Machine-learning estimates, not calculations

{"compound": "P63/mcm Hf5Ge3(10-10) on Im-3m K(100)", "method": "surrogate r2SCAN+rVV10", "W_sep [J/m^2]": 0.92}
{"compound": "Pa(110)/PbSe(100)", "method": "surrogate r2SCAN+rVV10", "remark": "this method failed a lab check: work of separation", "W_sep [J/m^2]": 2.06}
{"compound": "Fm-3m SrF2(110) on Fm-3m RbI(110)", "method": "surrogate r2SCAN+rVV10", "W_sep [J/m^2]": 0.36}
{"compound": "LaRh2(100)/NaInS2(10-14)", "method": "surrogate r2SCAN+rVV10", "remark": "this method failed a lab check: work of separation", "W_sep [J/m^2]": 1.56}
{"compound": "Ti(0001)/Li(100)", "method": "surrogate r2SCAN+rVV10", "W_sep [J/m^2]": 1.77}
{"compound": "Pbam Y4C5(010) on Fm-3m LaMg3(100)", "method": "surrogate r2SCAN+rVV10", "W_sep [J/m^2]": 2.04}
{"compound": "PbBrF(001)/Cu2CdGeSe4(001)", "method": "surrogate r2SCAN+rVV10", "W_sep [J/m^2]": 0.35}
{"compound": "NbAs(001)/MgO(100)", "method": "surrogate r2SCAN+rVV10", "remark": "this method failed a lab check: work of separation", "W_sep [J/m^2]": 1.1}
{"compound": "SrRuO3(010)/InGaP2(112) [zincblende (110)]", "method": "surrogate r2SCAN+rVV10", "remark": "this method failed a lab check: work of separation", "W_sep [J/m^2]": 1.15}
{"compound": "Li2S(111)/K2S(110)", "method": "surrogate r2SCAN+rVV10", "W_sep [J/m^2]": 0.4}
{"compound": "F-43m BeTe(100) on P4/nmm CaHCl(001)", "method": "surrogate r2SCAN+rVV10", "W_sep [J/m^2]": 0.38}
{"compound": "P63/mmc Ru(0001) on I4/mmm NbPd3(001)", "method": "surrogate r2SCAN+rVV10", "W_sep [J/m^2]": 5.45}
{"compound": "ZrTe5(010)/Nb(110)", "method": "surrogate r2SCAN+rVV10", "W_sep [J/m^2]": 1.77}
{"compound": "I4/mmm La2BiO2(101) on R-3 SbI3(01-12)", "method": "surrogate r2SCAN+rVV10", "remark": "this method failed a lab check: work of separation", "W_sep [J/m^2]": 1.27}
{"compound": "Nb3Au(100)/HfTe3(001)", "method": "surrogate r2SCAN+rVV10", "W_sep [J/m^2]": 2.17}
{"compound": "Ge2ON2(010)/AlN(10-10)", "method": "surrogate r2SCAN+rVV10", "W_sep [J/m^2]": 3.87}